An O vacancy (VO) in orthorhombic La3SnBi3PbO13 (space group P2_12_12_1, orthorhombic) was studied in ML-r2SCAN with HSE06 band edges (remark: further charges may be stable), where its transition level above valence band (0/-1) equals 2.2 eV.

Within ML-r2SCAN+rVV10 with HSE06 band edges, a N vacancy (VN) in monoclinic calcium azide (Ca(N3)2) (space group P2_1/c, monoclinic) (remark: further charges may be stable) is found to have a transition level above valence band (0/-1) of 4.6 eV.

Within ML-r2SCAN with HSE06 band edges, Li on Si's site in TaNbSi2N6 (space group Pmc21) (remark: further charges may be stable) is found to have a transition level above valence band (0/-1) of 0.7 eV.

Within ML-r2SCAN with HSE06 band edges, Nb on Zr's site in ZrSiO4 (space group I41/amd) (remark: further charges may be stable) is found to have a transition level above valence band (0/-1) of 6.0 eV.

Se vacancy in Al5As3Se3 (space group Pmm2) was studied in ML-DD-RSH-CAM (remark: further charges may be stable), where its transition level above valence band (0/-1) equals 1.7 eV.

A W atom occupying a Ta lattice site (WTa) in monoclinic lithium orthotantalate (Li3TaO4) (space group P2/c, monoclinic) was studied in ML-r2SCAN with HSE06 band edges (remark: further charges may be stable), where its transition level above valence band (0/-1) equals 4.9 eV.

Within ML-HSE06, a Tm atom occupying a La lattice site (TmLa) in monoclinic La5Nb2O12 (space group C2/m, monoclinic) (remark: further charges may be stable; 4f levels left out) is found to have a transition level above valence band (0/-1) of 1.9 eV.

A S interstitial (S(i)) in tetragonal K2CrS4 (space group I-42m, tetragonal) was studied in ML-DD-RSH-CAM (remark: further charges may be stable), where its transition level above valence band (0/-1) equals 2.5 eV.

Within ML-r2SCAN with HSE06 band edges, a N interstitial (N(i)) in orthorhombic Ca3CoN3 (space group Cmcm, orthorhombic) (remark: further charges may be stable) is found to have a transition level above valence band (0/-1) of 1.3 eV.

Within ML-r2SCAN with HSE06 band edges, a Pd atom occupying a F lattice site (PdF) in tetragonal SrCuSeF (space group P4/nmm, tetragonal) (remark: further charges may be stable) is found to have a transition level above valence band (0/-1) of 0.7 eV.

Within ML-r2SCAN with HSE06 band edges, an Al atom occupying a Ge lattice site (AlGe) in orthorhombic Ru2Ge3 (space group Pbcn, orthorhombic) (remark: further charges may be stable) is found to have a transition level above valence band (0/-1) of 0.0 eV.

A vanadium vacancy (Vac(V)) in monoclinic magnesium pyrovanadate (Mg2V2O7) (space group C2/c, monoclinic) was studied in ML-HSE06 (remark: further charges may be stable), where its transition level above valence band (0/-1) equals 2.7 eV.

Within ML-HSE06, a Be atom occupying a B lattice site (BeB) in monoclinic Ti2SnB2O9 (space group C2/c, monoclinic) (remark: further charges may be stable) is found to have a transition level above valence band (0/-1) of 0.7 eV.

Within ML-r2SCAN with HSE06 band edges, a H interstitial (H(i)) in triclinic ZrMoO4·H2O (space group P-1, triclinic) (remark: further charges may be stable) is found to have a transition level above valence band (0/-1) of 2.5 eV.

Br on C's site in C14H15Br2NO (space group P-1) was studied in ML-DD-RSH-CAM (remark: further charges may be stable), where its transition level above valence band (0/-1) equals 3.6 eV.

Within ML-DD-RSH-CAM, a Rb vacancy (VRb) in orthorhombic RbSeO2F (space group Pnma, orthorhombic) (remark: further charges may be stable) is found to have a transition level above valence band (0/-1) of 2.5 eV.

A F interstitial (F(i)) in hexagonal Ca4(O2)F6 (space group P-6, hexagonal) was studied in ML-r2SCAN+rVV10 with HSE06 band edges (remark: further charges may be stable), where its transition level above valence band (0/-1) equals 1.5 eV.

O vacancy in TmPO4 (space group I41/amd) was studied in ML-r2SCAN with HSE06 band edges (remark: further charges may be stable; 4f levels left out), where its transition level above valence band (0/-1) equals 7.0 eV.

Within ML-HSE06, a Rb vacancy (VRb) in triclinic Rb2NiSe3 (space group P-1, triclinic) (remark: further charges may be stable) is found to have a transition level above valence band (0/-1) of 0.5 eV.

A Ge interstitial (Ge(i)) in rhombohedral germanium carbide (GeC) (space group R3m, rhombohedral) was studied in ML-r2SCAN+rVV10 with HSE06 band edges (remark: further charges may be stable), where its transition level above valence band (0/-1) equals 2.4 eV.

Within ML-r2SCAN with HSE06 band edges, a Mg atom occupying a La lattice site (MgLa) in monoclinic La4Al2O9 (space group P2_1/c, monoclinic) (remark: further charges may be stable) is found to have a transition level above valence band (0/-1) of 1.4 eV.

A Nd atom occupying a Mg lattice site (NdMg) in cubic barium magnesium tungstate (Ba2MgWO6) (space group Fm-3m, cubic) was studied in ML-HSE06 (remark: further charges may be stable; 4f levels left out), where its transition level above valence band (0/-1) equals 4.3 eV.

Within ML-HSE06, a S vacancy (VS) in orthorhombic MgZn2S3 (space group Imm2, orthorhombic) (remark: further charges may be stable) is found to have a transition level above valence band (0/-1) of 3.3 eV.

Within ML-HSE06, a Li atom occupying an Yb lattice site (LiYb) in triclinic Pb3Yb4O12 (space group P-1, triclinic) (remark: further charges may be stable) is found to have a transition level above valence band (0/-1) of 0.7 eV.

Within ML-HSE06, a N atom occupying an O lattice site (NO) in tetragonal Ba3Y2O6 (space group I4/mmm, tetragonal) (remark: further charges may be stable) is found to have a transition level above valence band (0/-1) of 1.9 eV.

A Ga-on-Zn antisite defect (GaZn) in orthorhombic Zn2GaPS2 (space group Cmc2_1, orthorhombic) was studied in ML-HSE06 (remark: further charges may be stable), where its transition level above valence band (0/-1) equals 2.7 eV.

Within ML-DD-RSH-CAM, a N vacancy (VN) in trigonal InAlN2 (space group P3m1, trigonal) (remark: further charges may be stable) is found to have a transition level above valence band (0/-1) of 2.8 eV.

Within ML-r2SCAN with HSE06 band edges, a S vacancy (VS) in rhombohedral MgGa4As4S (space group R3m, rhombohedral) (remark: further charges may be stable) is found to have a transition level above valence band (0/-1) of 1.3 eV.

Within ML-DD-RSH-CAM, a N atom occupying a Sb lattice site (NSb) in orthorhombic antimony trioxide (Sb2O3) (space group Pccn, orthorhombic) (remark: further charges may be stable) is found to have a transition level above valence band (0/-1) of 1.9 eV.

Within ML-DD-RSH-CAM, a Li atom occupying a Se lattice site (LiSe) in monoclinic Pb5SnSe6 (space group C2/m, monoclinic) (remark: further charges may be stable) is found to have a transition level above valence band (0/-1) of 0.3 eV.

Within ML-DD-RSH-CAM, a Se atom occupying an O lattice site (SeO) in monoclinic K2Mg6Si4O15 (space group P2/c, monoclinic) (remark: further charges may be stable) is found to have a transition level above valence band (0/-1) of 7.6 eV.

Within ML-r2SCAN with HSE06 band edges, a Mg vacancy (VMg) in monoclinic SrMg3GeN4 (space group Cm, monoclinic) (remark: further charges may be stable) is found to have a transition level above valence band (0/-1) of 0.9 eV.